# Predictions of a model fitted to DFT for known or invented materials

According to ML-r2SCAN and r2SCAN+rVV10, CaAl2Cl8 (space group C2/c) has a static dielectric constant κ of 4.10.
According to ML-r²SCAN, Ca2YAlS5 (space group Cmc21, No. 36) has a static dielectric constant κ of 14.4.
At the ML-HSE06 level, Rh(SO3)F (space group P21/m, No. 11) shows a static dielectric constant κ of 5.79.
At the ML-r2SCANh level, Al3RhS6 (space group Fdd2) shows a static dielectric constant κ of 10.1.
At the ML-r²SCAN level, Ba3CON2 (space group P4/mmm, No. 123) shows a static dielectric constant κ of 37.4.
At the ML-r²SCAN level, Ca2PtO4 (space group Pbam, No. 55) shows a static dielectric constant κ of 11.1.
According to ML-r2SCAN+U+rVV10 and HSE06, FeAg2F12 (space group P-1) has a static dielectric constant κ of 6.09.
According to ML-r2SCAN+U and PBEsol+U, EuNiAtO6 (space group P312, No. 149) has a static dielectric constant κ of 16.2.
At the ML-r2SCAN0 level, La2W3S12 (space group P21/c) shows a static dielectric constant κ of 10.5.
At the ML-r²SCAN level, Tl2In6Te9Se3 (space group Cc, No. 9) shows a static dielectric constant κ of 16.7.
At the ML-r2SCAN and r2SCAN+rVV10 level, CsCSO3F3 (space group R-3) shows a static dielectric constant κ of 3.93.
According to ML-r2SCAN+U+rVV10 and HSE06, AgMgBr3 (space group Pnma) has a static dielectric constant κ of 8.0.
At the ML-r2SCAN and r2SCAN+rVV10 level, YScSiSe5 (space group Cmc21) shows a static dielectric constant κ of 11.4.
According to ML-r²SCAN, Sr2WO4S (space group P2/c, No. 13) has a static dielectric constant κ of 13.4.
According to ML-r²SCAN, LiAsO3 (space group R-3, No. 148) has a static dielectric constant κ of 9.5.
At the ML-r2SCAN+U and HSE06 level, LiFeW2O8 (space group P-1, No. 2) shows a static dielectric constant κ of 16.6.
At the ML-r²SCAN level, Al2In3Ni3O12 (space group P21) shows a static dielectric constant κ of 16.5.
At the ML-r²SCAN level, MgB2(SO4)4 (space group Fdd2) shows a static dielectric constant κ of 4.91.
At the ML-r²SCAN level, Pa2OF8 (space group C2/m, No. 12) shows a static dielectric constant κ of 11.7.
At the ML-r2SCAN and r2SCAN+rVV10 level, SbAs3O4F12 (space group C2/m, No. 12) shows a static dielectric constant κ of 4.83.
At the ML-r2SCANh level, CaSiO3 (space group P-1, No. 2) shows a static dielectric constant κ of 7.7.
At the ML-r2SCANh level, Na3Y(PO4)2 (space group C2/m, No. 12) shows a static dielectric constant κ of 11.1.
According to ML-r2SCAN+U+rVV10 and HSE06, RbFeH4P4O14 (space group P-1) has a static dielectric constant κ of 5.93.
At the ML-r²SCAN level, RbBa2SnO4F (space group I4/mcm) shows a static dielectric constant κ of 13.4.